Values estimated by a neural network (not first-principles results):

| Crystal | Theory | Remark | Density [g/cm³] |
|---|---|---|---|
| amorphous Zr51Si26W23 oxide | ML-r2SCAN+rVV10 | a learned potential made the glass | 4.79 |
| a-HfO<sub>2</sub>–GeO<sub>2</sub>–BaO (70 mol% HfO<sub>2</sub>, 25 mol% GeO<sub>2</sub>, 5 mol% BaO) | ML-r2SCAN+rVV10 | a learned potential made the glass | 7.86 |
| amorphous Si27Ge16Se57 | ML-r2SCAN+rVV10 | a learned potential made the glass | 3.71 |
| Fe<sub>57</sub>Co<sub>14</sub>Zr<sub>13</sub>B<sub>16</sub> metallic glass (at.%) | ML-DFT (r2SCAN) | a learned potential made the glass | 7.40 |
| amorphous Si55Ti29P16 oxide | ML-r2SCAN+rVV10 | a learned potential made the glass | 2.56 |
| amorphous Ag21Ge23In13Se43 | ML-r2SCAN+rVV10 | a learned potential made the glass | 6.00 |
| amorphous Ba48Ni38Al14 oxide | ML-r2SCAN+rVV10 | a learned potential made the glass | 5.23 |
| a-ZrO<sub>2</sub>–TiO<sub>2</sub>–BaO (51 mol% ZrO<sub>2</sub>, 35 mol% TiO<sub>2</sub>, 14 mol% BaO) | ML-r2SCAN+rVV10 | a learned potential made the glass | 4.94 |
| a-Ta<sub>2</sub>O<sub>5</sub>–La<sub>2</sub>O<sub>3</sub>–ZrO<sub>2</sub>–HfO<sub>2</sub> (39.2 mol% Ta<sub>2</sub>O<sub>5</sub>, 20.8 mol% La<sub>2</sub>O<sub>3</sub>, 24 mol% ZrO<sub>2</sub>, 16 mol% HfO<sub>2</sub>) | ML-r2SCAN+rVV10 | a learned potential made the glass | 7.35 |
| a-Y<sub>2</sub>O<sub>3</sub>–La<sub>2</sub>O<sub>3</sub>–Ga<sub>2</sub>O<sub>3</sub> (45 mol% Y<sub>2</sub>O<sub>3</sub>, 45 mol% La<sub>2</sub>O<sub>3</sub>, 10 mol% Ga<sub>2</sub>O<sub>3</sub>) | ML-r2SCAN+rVV10 | a learned potential made the glass | 5.64 |
| amorphous Mg88Hf12 oxide | ML-r2SCAN+rVV10 | a learned potential made the glass | 4.12 |
| amorphous Si73Co23B4 oxide | ML-r2SCAN+rVV10 | a learned potential made the glass | 2.61 |